PtSn₂ in contact with GaP (001) by ML-r2SCAN with HSE06 band edges (remark: this method failed a lab check) → electron Schottky barrier 1.35 eV
CaB₂TeO₆ in P2₁/c, no. 14 by ML-r2SCAN+U → predicted electronic band gap 4.02 eV
Y6In3Ga10Ge5 in P1 by ML-r²SCAN → electrical resistivity at 300 K 47 μΩ·cm
amorphous Ge₃₈Te₂₀S₄₂ (at.%) by ML-r²SCAN (remark: a learned potential made the glass) → static dielectric constant ε0 12.6
Sr₆MnZr(ScO₃)₆ in P-1, no. 2 by ML-r2SCAN+U → E_form -3.55 eV atom⁻¹
Cs₃TeP₂F₉ in P4/mbm, no. 127 by ML-HSE06 → predicted electronic band gap 2.62 eV
crystalline Y/ZrO₂ gate stack by ML-r²SCAN (remark: a learned potential made the glass) → unrelaxed work of adhesion 5.00 J/m2
LaIrPdAs₂ in P4/nmm, no. 129 by ML-r²SCAN → incompressibility 138 GPa